Neural-network predictions for materials that may not exist (not first-principles results)

ML-r2SCAN+rVV10 with HSE06 band edges predicts that a substitutional Ni impurity at the In site in cubic Ga$_3$InSb$_4$ (P$\bar{4}$3m) (remark: further charges may be stable) has a transition level above valence band (0/-1) of 0.13 eV. ML-DFT-r2SCAN gives a monoclinic La$_4$OsTc(010) slab (P2/m) a surface energy of 0.70 J/m². ML-DFT-r2SCAN gives monoclinic Au$_2$Mn$_4$C$_3$ (P2/m) a bulk modulus of 139 GPa. ML-DFT-r2SCAN predicts that Sr2VSi2C6 (P4/nmm) has a mean linear thermal expansion at 300 K of 7.2 ppm/K. ML-DFT-r2SCAN predicts that a tetragonal PuFr$_2$O$_4$(312) slab (I4/mmm) has an ionization potential of 3.33 eV. ML-r2SCAN+rVV10 predicts that orthorhombic AlCuGeSiP$_4$ (C222$_1$) has a mean lattice thermal conductivity with one isotope of each element at 300 K by the Boltzmann equation in r2SCAN of 31.0 W/(m K). ML-HSE06 + spin-orbit coupling gives the InAs/MgSe heterojunction grown on InAs$_{0.9375}$Sb$_{0.0625}$(110) (remark: this method failed a lab check) an electron barrier from the first layer into the second of 1.23 eV. ML-DFT-r2SCAN gives Al5Ag5Te5Se2S3 (I212121) a bulk modulus of 52 GPa.